Predictions of a model fitted to DFT for known or invented materials.

At the ML-r2SCAN level, a TiAl2/CdS(0001) stack shows an interface energy of 0.17 J/m².
At the ML-r2SCAN level, a ZrGa2/GaP(110) stack shows an interface energy of 0.85 J/m².
According to ML-r2SCAN, IrSn on ZnTe(110) has an interface energy of 0.87 J/m².
According to ML-r2SCAN, a Sn/c-BN(110) stack has an interface energy of 3.39 J/m².
According to ML-r2SCAN, a LaPd3/In2AsP(001) stack has an interface energy of -0.07 J/m².
According to ML-r2SCAN, a HfC/InAs(100) stack has an interface energy of 0.83 J/m².
According to ML-r2SCAN, an Yb/InGaAs2(110) stack has an interface energy of -2.95 J/m².
At the ML-r2SCAN level, a RhSn/Ge(100) stack shows an interface energy of 0.72 J/m².